Surrogate-model predictions

Formula & Functional & Remark & Result \\
\hline
cubic LaNi2(100) with a cubic Ra(100) overlayer & surrogate r2SCAN+rVV10 & - & work per unit area to separate the interface into two free surfaces 1.38 J/m^2 \\
orthorhombic BaMgF4(010) with an orthorhombic SrRuO3(100) overlayer & surrogate r2SCAN+rVV10 & this method failed a lab check: work of separation & work per unit area to separate the interface into two free surfaces 1.15 J/m^2 \\
orthorhombic ZnAs(001) with a hexagonal Ti(10-10) overlayer & surrogate r2SCAN+rVV10 & this method failed a lab check: work of separation & work per unit area to separate the interface into two free surfaces 3.06 J/m^2 \\
hexagonal Ta3AlC2(0001) with a hexagonal Pt2Si3(0001) overlayer & surrogate r2SCAN+rVV10 & - & work per unit area to separate the interface into two free surfaces 4.12 J/m^2 \\
cubic Ti3InN(100) with a cubic TbMg(100) overlayer & surrogate r2SCAN+rVV10 & - & work per unit area to separate the interface into two free surfaces 2.62 J/m^2 \\
TiO2(101) (rutile type)/Sb(0001) interface & surrogate r2SCAN+rVV10 & this method failed a lab check: a work of adhesion's change between two substrates & reversible work per unit area to separate the interface into two free surfaces 0.3 J/m^2 \\
rhombohedral Pt2Te3(0001) with an orthorhombic Cu3Al(021) overlayer & surrogate r2SCAN+rVV10 & - & work per unit area to separate the interface into two free surfaces 1.03 J/m^2 \\
orthorhombic SrGd2O4(001) with a cubic Cu(110) overlayer & surrogate r2SCAN+rVV10 & this method failed a lab check: work of separation & work per unit area to separate the interface into two free surfaces 1.09 J/m^2 \\
cubic InP(110) with an orthorhombic CrB(010) overlayer & surrogate r2SCAN+rVV10 & this method failed a lab check: work of separation & work per unit area to separate the interface into two free surfaces 2.85 J/m^2 \\
orthorhombic TaB(001) with a monoclinic CuAl(11-2) overlayer & surrogate r2SCAN+rVV10 & - & work per unit area to separate the interface into two free surfaces 4.04 J/m^2 \\
hexagonal CuAlO2(11-20) with a hexagonal MoC(11-20) overlayer & surrogate r2SCAN+rVV10 & this method failed a lab check: work of separation & work per unit area to separate the interface into two free surfaces 2.49 J/m^2 \\
I41/amd WB(001) on P-3m1 Nd2O3(01-11) & surrogate r2SCAN+rVV10 & this method failed a lab check: work of separation & work per unit area to separate the interface into two free surfaces 1.47 J/m^2 \\
cubic VN(100) with a cubic PdCu3(100) overlayer & surrogate r2SCAN+rVV10 & - & work per unit area to separate the interface into two free surfaces 1.99 J/m^2 \\
cubic SmRh(100) with a cubic V3Si(100) overlayer & surrogate r2SCAN+rVV10 & - & work per unit area to separate the interface into two free surfaces 4.4 J/m^2 \\
tetragonal TiAl3(112) with a cubic ZrMo2(110) overlayer & surrogate r2SCAN+rVV10 & - & work per unit area to separate the interface into two free surfaces 3.71 J/m^2 \\
Pmmn TaNi3(010) on P63/mmc MoTe2(0001) & surrogate r2SCAN+rVV10 & this method failed a lab check: work of separation & work per unit area to separate the interface into two free surfaces 1.81 J/m^2 \\
hexagonal Ti(0001) with a hexagonal Be(10-10) overlayer & surrogate r2SCAN+rVV10 & - & work per unit area to separate the interface into two free surfaces 4.23 J/m^2 \\
tetragonal Pd4Se(001) with a trigonal Sb2Te(0001) overlayer & surrogate r2SCAN+rVV10 & - & work per unit area to separate the interface into two free surfaces 2.25 J/m^2 \\
trigonal Mg3Nb6O11(11-20) with an orthorhombic NiSi(001) overlayer & surrogate r2SCAN+rVV10 & this method failed a lab check: work of separation & work per unit area to separate the interface into two free surfaces 1.72 J/m^2 \\
tetragonal K2PdCl4(201) with an orthorhombic IrGe(001) overlayer & surrogate r2SCAN+rVV10 & this method failed a lab check: work of separation & work per unit area to separate the interface into two free surfaces 0.48 J/m^2 \\
P42/mnm CrO2(100) on I4/mmm VNi3(101) & surrogate r2SCAN+rVV10 & - & work per unit area to separate the interface into two free surfaces 3.35 J/m^2 \\
trigonal AgScSe2(10-10) with a cubic CoGa(110) overlayer & surrogate r2SCAN+rVV10 & this method failed a lab check: work of separation & work per unit area to separate the interface into two free surfaces 1.27 J/m^2 \\
Cmcm LaRh(010) on Pm-3m NbRh3(100) & surrogate r2SCAN+rVV10 & - & work per unit area to separate the interface into two free surfaces 2.93 J/m^2 \\
FeSi-type CoSi(001)/K(110) interface & surrogate r2SCAN+rVV10 & this method has passed no lab check, and failed one on pairs that react & reversible work per unit area to separate the interface into two free surfaces 1.27 J/m^2 \\